C2H8AuClN4S2 (space group C2/c)
functional: ML-r2SCAN+rVV10
hole effective mass m_h*: 2.8 m0